Surrogate-model predictions for materials that may not exist (not simulated directly):

With ML-DD-RSH-CAM, we obtain for a native strontium interstitial in monoclinic O24PdSn8Sr7 (Cm) (remark: further charges may be stable) a (+/0) level relative to the valence band maximum of 3.59 eV. With ML-DD-RSH-CAM, we obtain for palladium at the germanium position in triclinic As11Ge5 (P1) (remark: further charges may be stable) a (+/0) level relative to the valence band maximum of 0.12 eV. With ML-HSE06, we obtain for interstitial H in HgCd3S4 (P-43m) (remark: further charges may be stable) a (+/0) level relative to the valence band maximum of 1.66 eV. Calculations on Ta on Ti's site in Cu2TiSe3 (C2/m) with ML-r2SCAN with HSE06 band edges (remark: further charges may be stable) yield a (+/0) level relative to the valence band maximum of 0.68 eV.